ML-r²SCAN+U shifted to the HSE06 gap predicts that AlO$_4$W (I23) has a predicted onset above band gap of 0.11 eV.
ML-r²SCAN+rVV10 shifted to the HSE06 gap gives O$_7$Si$_2$SrZr (P2$_1$/c) a predicted onset above band gap of 0.12 eV.
ML-r²SCAN+rVV10 shifted to the HSE06 gap predicts that As$_4$H$_{10}$MgMo$_3$O$_{34}$Te$_3$ (P$\bar{1}$) has a predicted onset above band gap of 0.11 eV.
ML-r²SCAN+rVV10 shifted to the HSE06 gap predicts that C$_{10}$H$_7$ClN$_4$ (P$\bar{1}$) has a predicted onset above band gap of 0.06 eV.